Estimates, from a fitted model

Columns: ML-estimated thermal conductivity [W m⁻¹ K⁻¹]; ML-estimated elastic modulus [GPa]; ML-estimated Debye temperature [K]; ML-estimated formation enthalpy [eV per atom]; ML-estimated melting point T_m [K]
RbMgBi, 2.57, 33.0, 190, -0.56, 1053
NaY0.99Er0.01F4 (No. 88), 4.68, 84, 400, -4.01, 1144
Zn0.94Cd0.06Te (No. 216), 6.1, 59, 220, -0.59, 1436
SrFeNi4, 19.2, 123, 320, -0.08, 1359
BeGeAs2, 37.1, 128, 410, -0.21, 1392
PbBiSrSe3F, 0.67, 57, 180, -1.38, 1159
Te4Ru3Cl (No. 2), 3.77, 111, 250, -0.43, 1359
CuTiSF2, 1.66, 93, 340, -2.19, 1167